Estimated by a model fitted to DFT

Q: What does ML-estimated r2SCAN+rVV10 give for MoP(0001) [P-6m2] deposited on La2Pd2O5(110) [P42/m] (remark: this method failed a lab check: work of separation)?
A: The work of separation is 2.3 J/m2.

Q: What does ML-estimated r2SCAN+rVV10 give for TiO2(110) [P42/mnm] deposited on NaScO2(0001) [R-3m]?
A: The work of separation is 0.56 J/m2.

Task: estimate the ML-estimated r2SCAN+rVV10 result for Be(0001) on Ti2N(101) (anti-rutile structure) (remark: this method has passed no lab check, and failed one on pairs that react).
Answer: work of separation 3.19 J/m2

Q: What does ML-estimated r2SCAN+rVV10 give for Zr3Te(101) [I-4] deposited on MgBr2(0001) [P-3m1] (remark: this method failed a lab check: work of separation)?
A: The work of separation is 0.42 J/m2.

Q: What does ML-estimated r2SCAN+rVV10 give for Bi2GeTe4(0001) [R-3m] deposited on Bi2Te2Se(0001) [R-3m]?
A: The work of separation is 0.3 J/m2.

Task: estimate the ML-estimated r2SCAN+rVV10 result for P63/mmc Ti2InN(0001) on Fm-3m Co2FeAl(111).
Answer: work of separation 4.99 J/m2

Task: estimate the ML-estimated r2SCAN+rVV10 result for SrMg2Bi2(0001) [P-3m1] deposited on Ge(111) [Fd-3m].
Answer: work of separation 1.16 J/m2

Task: estimate the ML-estimated r2SCAN+rVV10 result for I4/mmm Pa(101) on Pm-3m Ti3InN(111).
Answer: work of separation 3.49 J/m2